| formula | space group | method | minimum plasma frequency [eV] |
|---|---|---|---|
| FeIn2Pt | Amm2, No. 38 | ML-DFT (r2SCAN) | 3.29 |
| V2IrN | R3m, No. 160 | ML-DFT (r2SCAN) | 3.33 |
| Ba5Zn4Si2Pt2Au5 | P2/m, No. 10 | ML-DFT (r2SCAN) | 1.64 |
| CsNp2F8 | C2/m, No. 12 | ML-r2SCAN+U | 0.05 |
| Ba6LaSn4Rh3Au6 | P3m1, No. 156 | ML-DFT (r2SCAN) | 1.02 |
| LaAl12ZnRu4 | R3m | ML-DFT (r2SCAN) | 2.01 |
| Ca3Mg9Al4Zn9Si3 | R-3m, No. 166 | ML-DFT (r2SCAN) | 2.65 |
| Te4As3Sb | P4/mmm | ML-DFT (r2SCAN) | 5.95 |
| Ac6SbSe5 | C2/m, No. 12 | ML-r2SCAN+rVV10 | 4.03 |
| ScMg2Ag4Zn | R-3m | ML-DFT (r2SCAN) | 5.34 |
| Tb2Ta3GaCuIr3 | P-4m2, No. 115 | ML-DFT (r2SCAN) | 2.15 |
| AgSn2Sb3 | Immm, No. 71 | ML-DFT (r2SCAN) | 5.78 |
| Sc5Ga3Sn2Pd3 | P4mm, No. 99 | ML-DFT (r2SCAN) | 1.87 |
| Sr2Mg3In4Ga | P-4m2, No. 115 | ML-DFT (r2SCAN) | 2.70 |
| TiGa6 | P63/mmc, No. 194 | ML-DFT (r2SCAN) | 4.50 |
| Pd6CrGa2 | Fmmm, No. 69 | ML-DFT (r2SCAN) | 3.19 |
| Mn2Au3Si | P21 | ML-DFT (r2SCAN) | 2.72 |
| La2NiPd3Ti2 | P3m1, No. 156 | ML-DFT (r2SCAN) | 2.48 |
| Ca2Mg4Sn6PdRh4 | I4mm, No. 107 | ML-DFT (r2SCAN) | 2.93 |
| PdRh4Y5 | P3m1, No. 156 | ML-DFT (r2SCAN) | 3.56 |
| TaSiSe | P4/nmm, No. 129 | ML-r2SCAN+rVV10 | 1.61 |
| Zn6GaBi | Amm2, No. 38 | ML-DFT (r2SCAN) | 6.29 |
| Cs2CdRh3F12 | I4/mmm | ML-DFT (r2SCAN) | 0.04 |
| Al16Cr3FeSnRh3 | P1, No. 1 | ML-DFT (r2SCAN) | 1.46 |